Estimates, from a fitted model

For each compound: ML-estimated highest phonon frequency [THz]; ML-estimated Young's modulus [gigapascals]; ML-estimated formation enthalpy [eV/atom]
K2TeIrPb2O8: 22.1 72 -1.4
NiCs2SeO5: 26.2 36.0 -1.4
Y0.98In0.02Nb7O19: 28.1 148 -3.0
LaIr2P2: 12.7 187 -1.1
KAuO5: 28.7 31.6 -0.50
CsY(TeO3)2: 23.7 48.7 -2.1
Tl2MnCl4: 6.75 22.9 -1.3
Bi2PdNiO6: 18.3 121 -1.1
RbBaO: 8.83 13.0 -1.7
CaSnP2O8: 35.6 114 -2.7
K2Mn(NO3)2: 41.1 30.7 -1.1
CsScI3Cl: 8.22 19.4 -1.8
CsErH4: 41.7 34.3 -0.49
LaCuPS4: 16.0 60 -1.2
Al6Ce: 11.6 120 -0.31
Rb2RuO3 (space group Pnma): 21.2 46.5 -1.5
AsCs6HS5: 26.8 16.6 -1.1
MgNi(GeN2)2: 25.4 218 -0.43
Ba2CaOs0.75Ir0.25O6: 23.2 141 -2.5
Sr5N3BrO15: 43.2 56 -1.7
Tb3MoO6Cl3: 24.2 115 -3.0
RbNiC2: 58.9 41.3 0.15
cubic NaPdF3 (space group #221): 14.3 53 -2.1
monoclinic C6OS4 (space group #14): 61.8 13.3 0.18